Values estimated by a neural network for real and hypothetical materials (not simulated directly):

We ran ML-DD-RSH-CAM on Mg on Ga's site in Ga2Te3 in Cc (remark: further charges may be stable) and found that its (0/-) level relative to the valence band maximum is 0.1 eV.

We ran ML-r²SCAN+U on tetragonal MnCoO$_{2}$ (manganese cobalt oxide) in No. 113 (at T = 300 K) and found that its lattice contribution to thermal conductivity in the isotopically pure limit is 11 W m⁻¹ K⁻¹.

We ran ML-r²SCAN+rVV10 on OsY₆I₁₀ in P1̄, no. 2 and found that its m$_{e}$* is 7 m_0.

When amorphous Al$_{30}$Sr$_{5.8}$Ga$_{5.3}$O$_{58.8}$ is calculated with ML-r²SCAN+rVV10 (remark: a learned potential made the glass), the formation energy per atom (E$_{form}$) is -3.1 eV per atom.

When orthorhombic Zr-Cr-Ga compound Zr$_{3}$Cr$_{2}$Ga$_{6}$ in No. 59 is calculated with ML-r²SCAN, the unscreened plasma frequency is 1.9 eV.

When neutral $\mathrm{v_{Sr}}$ in tetragonal Sr$_{2}$FeCrSbO$_{3}$ in No. 129 (at the Sr-rich extreme) is calculated with ML-r²SCAN, the formation energy is 4.5 eV.

When amorphous Al10Te69Se21 is calculated with ML-r²SCAN with HSE06's shift (remark: a learned potential made the glass; this method failed a lab check), the estimated optical band gap (Tauc) is 0.6 eV.

When hexagonal CsHgAlF$_{6}$ (cesium mercury aluminum fluoride) in No. 174 is calculated with ML-PBE0, the formation energy is -2.8 eV per atom.